Surrogate-model predictions

With surrogate HSE06, we obtain for a single As atom replacing Hf immediately neighbouring substitutional Mn on the Hf site in monoclinic HfO2 (P21/c) a binding energy (positive if they attract) (Fermi level at the conduction band's bottom) of -1.43 eV.